Machine-learning estimates, not calculations

At the ML-HSE06 level, S interstitial migration in 4H-carborundum [P6_3mc] (doubly negative) shows a migration barrier of 1.81 eV.
At the ML-HSE06 level, O-vacancy-assisted migration of O-site I in tetragonal zirconium(IV) oxide [P4_2/nmc] (singly positive) shows a migration barrier of 2.88 eV.
At the ML-predicted r2SCAN level, C-vacancy-assisted migration of C-site Si in diamond-cubic carbon [Fd-3m] (net charge 0) shows a migration barrier of 8.11 eV.